These notes report only estimates from a machine-learned model of what the named methods would give, not calculations or measurements. Some random noise has been added.

Based on ML-r2SCAN, the bulk-to-interface segregation energy for interstitial S at the interface of Pt₃Si on SiGe(100) (remark: an idealized interface) is estimated at -2.70 eV.
The short answer is that the ML-r2SCAN minimum segregation energy (interface minus semiconductor interior, at the most favourable site) for one N atom in an interstitial position at an interface site in the scandium/germanium(111) stack (remark: an idealized interface) is -4.5 eV.
For interstitial Cr at the plane of contact between Al₂Mg₂O₅ and silicon(100) (remark: an idealized interface; a learned potential made the glass), we find the ML-r2SCAN segregation energy (best interface site versus semiconductor bulk, negative values favour pile-up) to be 0.3 eV.
Method: ML-r2SCAN; property: dopant segregation energy (positive if the dopant prefers the semiconductor interior to every interface site); structure: the Au_i defect at the silicon(100) face beneath a layer of lanthanum oxide (remark: an idealized interface; a learned potential made the glass); value: -0.7 eV.
ML-r2SCAN segregation energy (best interface site versus semiconductor bulk, negative values favour pile-up) for one Zn atom in place of a host Ge atom at an interface site in the tungsten/germanium(110) stack (remark: an idealized interface): -0.8 eV.
Question: For one Hf atom in an interstitial position at the thallium (hcp)/germanium(110) interface (remark: an idealized interface), what is the energy of segregation (dopant at the optimal interface site minus dopant in the semiconductor) in ML-r2SCAN? Answer: about -1.7 eV.
